crystal & space group & case & method & remark & result \\
\hline
triclinic Ac₃ErH₅ClO₅ & P-1, triclinic & - & ML-DFT (r2SCAN) & 4f levels left out & predicted band gap 4.2 eV \\
ZrGeBi & P4/nmm & (100) face & ML-r²SCAN+rVV10 & - & work function 4.3 eV \\
tetragonal Ac2 Bi1 H1 O1 & I-4m2 & - & ML-r²SCAN+U & without LO-TO splitting & highest zone-center phonon frequency 833 cm-1 \\
BaB$_4$S$_7$ & Pmn2$_1$ & - & ML-DFT (r2SCAN) & - & static dielectric constant 10 \\
Pd$_4$CuGa$_3$ & P4/mmm & - & ML-DFT (r2SCAN) & - & formation energy -0.5 eV/atom \\
CdTe/Cd$_{0.6875}$Mg$_{0.3125}$S$_{0.1875}$Te$_{0.8125}$ grown on CdTe(001) & - & - & ML-HSE06 + spin-orbit coupling & this method failed a lab check & hole barrier from the first layer into the second 0.2 eV \\
Fr$_3$La$_3$Ge$_4$ & Amm2 & - & ML-DFT (r2SCAN) & - & formation energy -0.5 eV/atom \\
YRh$_2$ in contact with GaN(000-1) & - & - & ML-r²SCAN with HSE06 band edges & this method failed a lab check & electron barrier 0.2 eV \\
ReClF$_3$ & P-1 & - & ML-r²SCAN+rVV10 & - & mean electron effective mass 16 m_e \\
LaAu$_9$Zn$_3$ & C2/m & - & ML-DFT (r2SCAN) & - & bulk modulus 122 GPa \\
gallium(III) selenide & Imm2 & N$_{\mathrm{Se}}$ center & ML-hybrid DFT (HSE06) & further charges may be stable & transition level above valence band (0/-1) 0.3 eV \\
V(110) on VC(110) (rock salt structure) & - & - & ML-r²SCAN+rVV10 & this method failed a lab check & work of separation 6.1 J/m² \\
KRbTaHgS$_4$ & Fddd & - & ML-HSEsol & - & static dielectric constant 8 \\
Sn(100) on ZrO2(210) (polar orthorhombic hafnia structure) & - & - & ML-r²SCAN+rVV10 with HSE06 band edges & - & electron barrier 1.8 eV \\
KAg$_8$Ga$_4$ & I4/mmm & (107) face & ML-DFT (r2SCAN) & - & surface energy 0.7 J/m2 \\
Pd$_4$Pt$_3$Zn & P-42m & - & ML-DFT (r2SCAN) & - & plasma frequency 4.7 eV \\